Ge3 S1 Se2 in Imm2 / ML-r²SCAN+rVV10 / predicted VBM–CBM gap 0.08 eV
Ni9 S2 Sn2 in I-4m2 / ML-r2SCAN / predicted VBM–CBM gap 0.00 eV
Ag15 Ir15 Pd2 S32 in R-3m / ML-r²SCANh / predicted VBM–CBM gap 1.00 eV
Ag1 Ba1 La1 S9 Se2 in Cmcm / ML-r²SCAN+rVV10 / predicted VBM–CBM gap 0.99 eV
Ba1 Cl2 I2 Sr1 in P4mm / ML-r2SCAN / predicted VBM–CBM gap 4.51 eV
Li8 Se12 Si3 Sn1 in P1 / ML-r2SCAN / predicted VBM–CBM gap 2.43 eV
KH$_6$C$_3$NO$_5$ in C2/m / ML-r2SCAN / predicted VBM–CBM gap 3.99 eV
Br3 Cl1 Pa1 in C2/m / ML-r²SCAN+rVV10 / predicted VBM–CBM gap 0.94 eV